Formula; Symmetry; System; Theory; Remark; Result
In2NpBr4F2; C2/m; -; ML-r²SCAN+rVV10; -; formation energy from the elements -1.9 eV per atom
RbHgAsF6; Cm; -; ML-r²SCAN+rVV10; -; effective hole mass 4 mₑ
amorphous As15Te68Se17; -; -; ML-r²SCAN+rVV10; a learned potential made the glass; ΔE_form 0.1 eV per atom
rhombohedral Ba3Nb2O8(01-12) on monoclinic ScTaO4(110); -; -; ML-r²SCAN+rVV10 with HSE06 band edges; -; valence band lineup (Ba3Nb2O8 measured from ScTaO4) 0.0 eV
Rb2Mg2CeTe4; C2/m; -; ML-DFT-HSE06; -; predicted band gap Eg 1.4 eV
SrSnO3/SrHf0.25Sn0.75O3 on CaTiO3(001); -; -; an ML model of a dielectric-dependent hybrid with spin–orbit coupling; this method failed a lab check; valence band lineup (SrSnO3 measured from SrHf0.25Sn0.75O3) -0.1 eV
zinc gallium selenide; P-42m; (001) face, from the bulk band edges; ML-r²SCAN+rVV10; -; valence band maximum below the vacuum level 5.6 eV
solid solution of arsenic in ruthenium at a temperature of 850 K; -; -; ML-DFT-r2SCAN; -; grain boundary segregation free energy -0.9 eV
MgWN2; P63/mmc; vacant N site (Vac_N); ML-r²SCAN with HSE06 band edges; further charges may be stable; (0/-) thermodynamic transition level above the valence band edge 0.7 eV
La10MgTa3Ga6; P4mm; (110) face; ML-RPBE; -; CO adsorption energy (RPBE) -2.2 eV
Tm4Mn4Sn7; I4/mmm; -; ML-DFT-r2SCAN; -; K0 71 GPa
Sr6BAs4P3; P21; -; ML-r²SCAN+rVV10; -; effective hole mass 1.1 mₑ
CdCa3S4; P4/mmm; (111) face, from the bulk band edges; ML-r²SCAN+rVV10; -; valence band maximum below the vacuum level 5.0 eV
As3Se; P4/mmm; -; ML-r²SCAN+rVV10; -; unscreened plasma frequency 8.7 eV
IrZn2Ga; P63/mmc; -; ML-DFT-r2SCAN; -; predicted band gap Eg 0.0 eV
amorphous Zr–Si–Ti–Nb–O (16.7 at.% Zr, 8.5 at.% Si, 3.9 at.% Ti, 3.6 at.% Nb and 67.3 at.% O); -; -; ML-r²SCAN+rVV10; a learned potential made the glass; Young's modulus 105 GPa